These calculated values have been blurred a little, so none is exact

| Formula | Symmetry | Case | Theory | Remark | Result |
|---|---|---|---|---|---|
| zinc blende cadmium telluride | F-43m | V_Te–P_Te complex | approximate hybrid DFT (HSE06) | the host may rearrange around P_Te–v_Te(-1) | E_b (energy released on pairing) for P_Te⁻ + V_Te⁰ → (P_Te-V_Te)⁻ 0.18 eV |
| wurtzite gallium nitride | - | Be_Ga–As_N complex | approximate hybrid DFT (HSE06) | As_N–Be_Ga(+4) can rearrange into a lower defect; As_N–Be_Ga(+4) has rearranged away from the named sites; As_N–Be_Ga(+4) may not be converged; As_N–Be_Ga can rearrange into a lower defect | transition level ε(4+/2+) measured down from the CBM 2.82 eV |
| sapphire (alumina) | - | Y_Al–La_Al complex | approximate hybrid DFT (HSE06) | some electrons of La_Al–Y_Al(-2) may be the host's own | E_b (energy released on pairing) for Fermi level at the conduction band minimum 0.49 eV |
| 4H-silicon carbide | P63mc | Sc_Si–Ge_Si complex | approximate hybrid DFT (HSE06) | - | transition level ε(0/-) measured from the VBM 0.7 eV |
| wurtzite aluminum nitride | - | Zr_Al–Hf_Al complex | approximate hybrid DFT (HSE06) | - | E_b (energy released on pairing) for Fermi level at the conduction band minimum 1.14 eV |
| monoclinic HZO | Pc | Al_Zr–Al_Zr complex, an ordered alloy | approximate hybrid DFT (HSE06) | - | E_b (energy released on pairing) for Al_Zr⁻ + Al_Zr⁻ → (Al_Zr-Al_Zr)²⁻ 0.11 eV |
| monoclinic zirconia | - | Cl_O–Al_Zr complex | approximate hybrid DFT (HSE06) | - | transition level ε(0/-) measured from the VBM 5.33 eV |
| monoclinic hafnium oxide | - | Si_Hf–Sc_Hf complex | approximate hybrid DFT (HSE06) | - | transition level ε(0/-) measured from the VBM 1.48 eV |